Surrogate-model predictions

When CaPdF₆(011̄2) covered by Ba₂PbO₄(110) is calculated with surrogate r²SCAN+rVV10, the ideal work of separation is 1 J/m2.
When NbIr(101) covered by La₁₀Si₈O₃(101̄0) is calculated with surrogate r²SCAN+rVV10, the ideal work of separation is 3.1 J/m2.
When Cmcm CaSO4(010) on I23 Bi12SiO20(100) is calculated with surrogate r²SCAN+rVV10, the ideal work of separation is 0.5 J/m2.
We ran surrogate r²SCAN+rVV10 on CsN₃(110) covered by Rb₂SnCl₆(110) and found that its ideal work of separation is 0.1 J/m2.
When PbCl₂(100) covered by CoGa₃(001) is calculated with surrogate r²SCAN+rVV10 (remark: this method failed a lab check: work of separation), the ideal work of separation is 0.9 J/m2.
When AlAs(100) covered by Y₃Ge₅(011) is calculated with surrogate r²SCAN+rVV10 (remark: this method failed a lab check: work of separation), the ideal work of separation is 1.6 J/m2.
When cubic CdS(110) covered by Fe(110) is calculated with surrogate r²SCAN+rVV10 (remark: this method failed a lab check: work of separation), the ideal work of separation is 1.8 J/m2.
We ran surrogate r²SCAN+rVV10 on Pnma TiSi(110) on Fm-3m SnF3(110) (remark: this method failed a lab check: work of separation) and found that its ideal work of separation is 1.5 J/m2.
When ZrN(100) covered by TmAu(100) is calculated with surrogate r²SCAN+rVV10, the ideal work of separation is 2.2 J/m2.
We ran surrogate r²SCAN+rVV10 on NaRhO₂(101̄4) covered by Gd₂BiO₂(001) (remark: this method failed a lab check: work of separation) and found that its ideal work of separation is 2.8 J/m2.
When LiGa(110) covered by Ru₂Si(010) is calculated with surrogate r²SCAN+rVV10, the ideal work of separation is 3 J/m2.
When HoRh(110) covered by Pd(111) is calculated with surrogate r²SCAN+rVV10, the ideal work of separation is 3.8 J/m2.